Machine-learning estimates, not calculations

| compound | method | remark | result |
|---|---|---|---|
| cubic FeS2(100)/cubic Cu3TaS4(100) interface | ML-r2SCAN+rVV10 | - | separation work 0.98 J/m2 |
| tetragonal CaHI(001)/orthorhombic GeSe(001) interface | ML-r2SCAN+rVV10 | - | separation work 0.15 J/m2 |
| tetragonal TiAl3(112)/cubic NdCd(110) interface | ML-r2SCAN+rVV10 | - | separation work 2.22 J/m2 |
| interface between NiAl(110) and ZnO(10−10) | ML-r2SCAN+rVV10 | this method failed a lab check: a work of adhesion's change between two substrates | ideal work of separation (W_sep) 1.68 J/m2 |
| I41/amd MoB(001) on Pm-3m TiRu(111) | ML-r2SCAN+rVV10 | - | separation work 4.5 J/m2 |
| P42/n Zr3Si(110) on P63/mmc Hf(0001) | ML-r2SCAN+rVV10 | - | separation work 3.76 J/m2 |
| P213 FeSi(110) on Pm-3m K3AuO(110) | ML-r2SCAN+rVV10 | - | separation work 1.31 J/m2 |
| interface between Li(110) and PtSi(111) | ML-r2SCAN+rVV10 | this method has passed no lab check, and failed one on pairs that react | ideal work of separation (W_sep) 2.48 J/m2 |
| interface between La(111) and Al-terminated Ta2AlC(0001) | ML-r2SCAN+rVV10 | this method has passed no lab check, and failed one on pairs that react | ideal work of separation (W_sep) 2.54 J/m2 |
| P63/mcm Zr5Ge3(10-10) on Fd-3m PrPt2(100) | ML-r2SCAN+rVV10 | - | separation work 3.45 J/m2 |
| cubic MgAg(110)/tetragonal Ti5Si4(101) interface | ML-r2SCAN+rVV10 | - | separation work 2.25 J/m2 |
| hexagonal Ti3Al(0001)/monoclinic TaSb2(10-1) interface | ML-r2SCAN+rVV10 | - | separation work 2.41 J/m2 |
| cubic Al(100)/cubic Li(111) interface | ML-r2SCAN+rVV10 | - | separation work 1.76 J/m2 |
| cubic Ag(110)/trigonal SnS2(0001) interface | ML-r2SCAN+rVV10 | this method failed a lab check: work of separation | separation work 0.91 J/m2 |
| orthorhombic Ru2Si(100)/cubic ScPd3(110) interface | ML-r2SCAN+rVV10 | - | separation work 4.22 J/m2 |
| Pm-3m NdZn(100) on P-421c Pd4S(001) | ML-r2SCAN+rVV10 | - | separation work 4.03 J/m2 |
| cubic Ra(100)/cubic ZnS(110) interface | ML-r2SCAN+rVV10 | this method failed a lab check: work of separation | separation work 0.7 J/m2 |
| Cmcm TaB(111) on P-3m1 BaMg2As2(10-11) | ML-r2SCAN+rVV10 | this method failed a lab check: work of separation | separation work 1.7 J/m2 |
| orthorhombic Y4C5(110)/cubic Rh(100) interface | ML-r2SCAN+rVV10 | - | separation work 3.71 J/m2 |
| P63/mmc LiO(0001) on P63mc ZnO(0001)B | ML-r2SCAN+rVV10 | - | separation work 1.73 J/m2 |
| orthorhombic Ca3VN3(001)/tetragonal CuAlSe2(110) interface | ML-r2SCAN+rVV10 | - | separation work 1.17 J/m2 |
| Au(111) on HfO2(210) (polar orthorhombic hafnia structure) | ML-r2SCAN+rVV10 | this method failed a lab check: a work of adhesion's change between two substrates | ideal work of separation (W_sep) 0.88 J/m2 |
| orthorhombic Cu2SnTe3(101)/trigonal ZrSe2(0001) interface | ML-r2SCAN+rVV10 | this method failed a lab check: work of separation | separation work 0.37 J/m2 |
| 4H SiC(10-10) on R-3m RbErO2(0001) | ML-r2SCAN+rVV10 | - | separation work 0.49 J/m2 |
| tetragonal Pt2Si(101)/cubic Ag(100) interface | ML-r2SCAN+rVV10 | - | separation work 2.29 J/m2 |
| tetragonal Pt2Si(101)/orthorhombic VB(010) interface | ML-r2SCAN+rVV10 | - | separation work 3.83 J/m2 |
| rhombohedral LaCuO3(01-12)/cubic Co2MnGe(100) interface | ML-r2SCAN+rVV10 | - | separation work 5.11 J/m2 |
| cubic RuAl(111)/cubic TbHg(110) interface | ML-r2SCAN+rVV10 | - | separation work 3.66 J/m2 |
| cubic Li(110)/cubic FeNi3(110) interface | ML-r2SCAN+rVV10 | - | separation work 2.54 J/m2 |
| cubic Ac(100)/cubic Nb3Au(100) interface | ML-r2SCAN+rVV10 | - | separation work 2.66 J/m2 |
| interface between W(110) and MoO2(−101) | ML-r2SCAN+rVV10 | this method has passed no lab check, and failed one on pairs that react | ideal work of separation (W_sep) 3.24 J/m2 |
| hexagonal Tb(10-10)/hexagonal MoC(11-20) interface | ML-r2SCAN+rVV10 | - | separation work 3.81 J/m2 |